Estimated by a model fitted to DFT

a cubic ScNi2 (100)/trigonal BaMg2Bi2 (10-11) junction was studied in surrogate r²SCAN+rVV10 (remark: this method failed a lab check: work of separation), where its W_sep equals 1.66 J/m².
a tetragonal ZrAl3 (001)/cubic KMgF3 (110) junction was studied in surrogate r²SCAN+rVV10 (remark: this method failed a lab check: work of separation), where its W_sep equals 0.75 J/m².
a cubic Ag (111)/monoclinic LuNbO4 (010) junction was studied in surrogate r²SCAN+rVV10 (remark: this method failed a lab check: work of separation), where its W_sep equals 0.5 J/m².
Fm-3m Co2MnGa(111) on Fm-3m Cu(111) was studied in surrogate r²SCAN+rVV10, where its W_sep equals 3.65 J/m².
a hexagonal Hf (10-10)/monoclinic MgV2O6 (10-1) junction was studied in surrogate r²SCAN+rVV10 (remark: this method failed a lab check: work of separation), where its W_sep equals 4.21 J/m².
Within surrogate r²SCAN+rVV10, an orthorhombic Cu2GeTe3 (121)/tetragonal TiAl (101) junction is found to have a W_sep of 2 J/m².
Within surrogate r²SCAN+rVV10, a cubic ZnTe (110)/tetragonal MgH2 (100) junction is found to have a W_sep of 0.57 J/m².
a trigonal Ti6O (10-10)/rhombohedral Ni3C (01-12) junction was studied in surrogate r²SCAN+rVV10, where its W_sep equals 5.77 J/m².
Within surrogate r²SCAN+rVV10, Ba (110) deposited on MoN (10−10) (δ-MoN type) (remark: this method has passed no lab check, and failed one on pairs that react) is found to have a W_sep of 1.86 J/m².
Within surrogate r²SCAN+rVV10, P63/mmc GaS(0001) on Pm-3m CsBr(100) is found to have a W_sep of 0.15 J/m².
a hexagonal LaCu2 (0001)/tetragonal Nb5Te4 (100) junction was studied in surrogate r²SCAN+rVV10, where its W_sep equals 1.12 J/m².
Within surrogate r²SCAN+rVV10, Pnma GeSe(100) on Fm-3m NaI(100) is found to have a W_sep of 0.28 J/m².
Within surrogate r²SCAN+rVV10, an orthorhombic SnS (100)/hexagonal AcCl3 (10-10) junction is found to have a W_sep of 0.21 J/m².
a cubic TmIn3 (110)/cubic Sc3InN (110) junction was studied in surrogate r²SCAN+rVV10, where its W_sep equals 2.5 J/m².
Within surrogate r²SCAN+rVV10, Cmcm ScGe(111) on Fm-3m HfB12(100) is found to have a W_sep of 2.82 J/m².
Within surrogate r²SCAN+rVV10, a rhombohedral Al2O3 (01-12)/orthorhombic YCrO3 (110) junction is found to have a W_sep of 2.18 J/m².
a tetragonal NbGa3 (101)/hexagonal InN (0001)A junction was studied in surrogate r²SCAN+rVV10 (remark: this method failed a lab check: work of separation), where its W_sep equals 2.67 J/m².
Within surrogate r²SCAN+rVV10, C2/m Ga2O3(100) on I4/mmm Ba2PbO4(001) is found to have a W_sep of 0.84 J/m².
Within surrogate r²SCAN+rVV10, an orthorhombic Ag3Sn (100)/hexagonal Hf3Al3C5 (0001) junction is found to have a W_sep of 2.34 J/m².
Within surrogate r²SCAN+rVV10, Ru (0001) deposited on LiNbO3 (11−20) (lithium niobate type) (remark: this method failed a lab check: a work of adhesion's change between two substrates) is found to have a W_sep of 1.52 J/m².
Within surrogate r²SCAN+rVV10, a tetragonal NbTe4 (100)/trigonal MgI2 (0001) junction (remark: this method failed a lab check: work of separation) is found to have a W_sep of 0.21 J/m².
Within surrogate r²SCAN+rVV10, P63/mmc Mo2GaC(0001) on F-43m GaAs(111)B (remark: this method failed a lab check: work of separation) is found to have a W_sep of 3.52 J/m².
a monoclinic La2SiO5 (10-1)/rhombohedral RbLuO2 (10-14) junction was studied in surrogate r²SCAN+rVV10, where its W_sep equals 0.88 J/m².
Within surrogate r²SCAN+rVV10, a hexagonal Zn (0001)/cubic LaRu2 (110) junction is found to have a W_sep of 2.68 J/m².